monolayer GaTe on Ta(111) by ML-r2SCAN+rVV10 with HSE06 band edges (remark: this method failed a lab check) => Schottky barrier to the conduction band 1.2 eV
In₀.₁₂₅Al₀.₈₇₅As₀.₆₈₇₅Sb₀.₃₁₂₅/Ga₀.₈₁₂₅Al₀.₁₈₇₅P heterojunction on a (110) InP substrate by ML-HSE06+SOC (remark: this method failed a lab check) => conduction band step from In₀.₁₂₅Al₀.₈₇₅As₀.₆₈₇₅Sb₀.₃₁₂₅ to Al₀.₁₈₇₅Ga₀.₈₁₂₅P -0.6 eV
LiZnCrF₆ in P3̄1c by ML-r2SCAN+U and HSE06 => electronic contribution to the dielectric constant 2.3
K3Na2WO6 in C2/m by ML-HSE06 => predicted band gap 0.0 eV
cubic TaC(100) grown on orthorhombic Nb₂C(011) by ML-r2SCAN+rVV10 (remark: this method failed a lab check) => ideal work of separation (W_sep) 3.3 J/m^2
Ir in Fm-3m, dilute Ga solute by ML-r2SCAN => heat of solution ΔH_sol from the pure element -0.5 eV
Cd₂V₂O₇ (cadmium pyrovanadate) in I4₁32 by ML-r2SCAN (remark: without LO-TO splitting) => top zone-centre optical mode 947 1/cm
CaMg2In2S7 in P-3m1 by ML-r2SCAN and r2SCAN+rVV10 => electronic contribution to the dielectric constant 5.1
TiGaMoRu₄C₂ in P3̄m1, (101̄2)-oriented surface by ML-r2SCAN => vacuum work function 4.5 eV
a-Y₀.₆Ga₀.₄O₁.₅ on Si by ML-r2SCAN with hybrid band edges (remark: a learned potential made the glass; this method failed a lab check) => electron barrier height 1.0 eV
YZrZnInCo₂ in F4̄3m by ML-r2SCAN => predicted band gap 0.0 eV
La₃BeInS₇ in P6₃ by ML-r2SCAN => shear modulus G 29 GPa